formula & symmetry & case & theory & remark & result \\
\hline
K2Ba2ZrNb2S8 & I-43m & Ti on Nb's site & ML-HSE06 & further charges may be stable & E(−1/0) - E$_{VBM}$ 0.46 eV \\
BaMg$_2$OsH$_8$ & P2$_1$/c, #14 & 300 K & ML-r2SCAN & - & isotopically pure κ$_{ph}$ 3.22 W/(m K) \\
Rb$_3$PoSe$_2$ & R$\bar{3}$c, #167 & - & ML-r2SCAN and r2SCAN+rVV10 & - & static k value 6.6 \\
magnesium orthogermanate & P4$_1$22, #91 & (001) facet & ML-r2SCAN+rVV10 & - & VBM depth below vacuum 6.38 eV \\
Na3LiMo2O8·6H2O & R3c & - & ML-HSE06 & - & estimated band gap 6.07 eV \\
lithium hexafluoroantimonate(V) & R$\bar{3}$, #148 & lithium self-interstitial (Li$_{\mathrm{i}}$) & ML-HSE06 & further charges may be stable & E(0/+1) - E$_{VBM}$ 6.64 eV \\
BaZrO$_3$–KTaO$_3$ heterointerface, pseudomorphic on CaSn$_{0.25}$Ti$_{0.75}$O$_3$(001) & - & - & an ML model of a dielectric-dependent hybrid + spin-orbit coupling & this method failed a lab check & ΔE$_c$ (KTaO$_3$ relative to BaZrO$_3$) -1.30 eV \\
LiPuF$_6$ & R$\bar{3}$, #148 & - & ML-r2SCAN+U & - & effective hole mass 25.2 m₀ \\